Crystal	Space group	Method	Remark	Result
Lu5Si3 in contact with Si(001), with interfacial As	-	ML-DFT (r2SCAN)	-	γ_int 0.60 J/m2
C2H8N4O4P2	P-1	ML-hybrid DFT (HSE06)	-	predicted band gap 6.23 eV
CdAl2SiAs4	I-4	ML-DFT (r2SCAN)	-	high-frequency dielectric constant ε∞ (r2SCAN) 9.7
Fe4(PO4)3	Cc	ML-r2SCAN+U and HSE06	-	εs 10.6
CuIrOsO6	P42nm	ML-DFT (r2SCAN)	-	predicted band gap 0.00 eV
P0.9La0.1O2.4 deposited on 4H-SiC	-	ML-r2SCAN with hybrid band edges	a learned potential made the glass; this method failed a lab check	electron barrier height 4.71 eV
PbZrO3/SrHf0.5Sn0.5O3 interface on a (001) SrTiO3 substrate	-	an ML model of a dielectric-dependent hybrid with spin–orbit coupling	this method failed a lab check	CBO (SrHf0.5Sn0.5O3 − PbZrO3) 2.22 eV
amorphous LaGaOx (La:Ga = 70:30)	-	ML-DFT (r2SCAN)	a learned potential made the glass	static dielectric constant 21.9